Estimated by a model fitted to DFT

a C15 PrMg2 (110)/B1 NaI (100) junction was studied in ML-predicted r2SCAN+rVV10 (remark: this method failed a lab check: work of separation), where its separation work equals 0.5 J m-2.
a hexagonal PdTe (0001)/tetragonal Ti5Te4 (100) junction was studied in ML-predicted r2SCAN+rVV10, where its separation work equals 1.1 J m-2.
a bcc V (111)/bcc Cr (110) junction was studied in ML-predicted r2SCAN+rVV10, where its separation work equals 4.1 J m-2.
a hexagonal Dy (10-10)/ilmenite-type CaSnO3 (01-12) junction was studied in ML-predicted r2SCAN+rVV10 (remark: this method failed a lab check: work of separation), where its separation work equals 2.9 J m-2.
Within ML-predicted r2SCAN+rVV10, Im-3m W(110) on P63mc BeO(11-20) (remark: this method failed a lab check: work of separation) is found to have a separation work of 1.2 J m-2.
Within ML-predicted r2SCAN+rVV10, a MAX-phase Ti2AlN (0001)/hexagonal Zr5Si3 (0001) junction is found to have a separation work of 4.2 J m-2.
an orthorhombic CuTe (001)/B2 YAg (110) junction was studied in ML-predicted r2SCAN+rVV10, where its separation work equals 1.4 J m-2.
Within ML-predicted r2SCAN+rVV10, Pnma ZrGe(110) on P63/mmc Os(10-11) is found to have a separation work of 4.1 J m-2.
Within ML-predicted r2SCAN+rVV10, P63/mmc Ti2InN(0001) on Fm-3m Rh(111) is found to have a separation work of 6.1 J m-2.
Within ML-predicted r2SCAN+rVV10, an α-Mg3Sb2 (0001)/cubic Rb2O (111) junction is found to have a separation work of 1.2 J m-2.
Within ML-predicted r2SCAN+rVV10, an ε-GaSe (0001)/cubic CsHgF3 (100) junction is found to have a separation work of 0.4 J m-2.
an orthorhombic Ag2BaSnS4 (010)/orthorhombic AgCuS (010) junction was studied in ML-predicted r2SCAN+rVV10, where its separation work equals 0.7 J m-2.
a monoclinic Nb2Se (100)/MAX-phase Ti2GaN (0001) junction was studied in ML-predicted r2SCAN+rVV10, where its separation work equals 3.2 J m-2.
Within ML-predicted r2SCAN+rVV10, an α-Ti3AlC2 (0001)/B2 YAg (111) junction is found to have a separation work of 3 J m-2.
Within ML-predicted r2SCAN+rVV10, a cubic Ti2C (110)/orthorhombic YF3 (010) junction (remark: this method failed a lab check: work of separation) is found to have a separation work of 1 J m-2.
Within ML-predicted r2SCAN+rVV10, Pm-3m FeCo(110) on P42/mnm GeO2(110) (remark: this method failed a lab check: work of separation) is found to have a separation work of 1.5 J m-2.
F-43m NiMnSb(100) on Im-3m Li(110) was studied in ML-predicted r2SCAN+rVV10, where its separation work equals 2.1 J m-2.
Within ML-predicted r2SCAN+rVV10, Cr(110) on W2B(101) (CuAl2 structure) (remark: this method has passed no lab check, and failed one on pairs that react) is found to have an ideal work of separation (W_sep) of 4.6 J m-2.
Within ML-predicted r2SCAN+rVV10, a monoclinic Pd7Se2 (100)/hexagonal AlB2 (0001) junction is found to have a separation work of 4 J m-2.
a trigonal HfTe2 (0001)/fcc Pb (111) junction was studied in ML-predicted r2SCAN+rVV10, where its separation work equals 0.5 J m-2.
Within ML-predicted r2SCAN+rVV10, an orthorhombic ScSi (010)/orthorhombic TiP2S6 (100) junction (remark: this method failed a lab check: work of separation) is found to have a separation work of 1.4 J m-2.
a cubic Pd13Te3 (100)/cubic ScPtSb (100) junction was studied in ML-predicted r2SCAN+rVV10 (remark: this method failed a lab check: work of separation), where its separation work equals 2.6 J m-2.
Within ML-predicted r2SCAN+rVV10, a tetragonal HfH2 (101)/trigonal BaMg2As2 (0001) junction (remark: this method failed a lab check: work of separation) is found to have a separation work of 0.9 J m-2.
Within ML-predicted r2SCAN+rVV10, R3m MoS2(0001) on Pmn21 AgCd2GaS4(110) is found to have a separation work of 0.2 J m-2.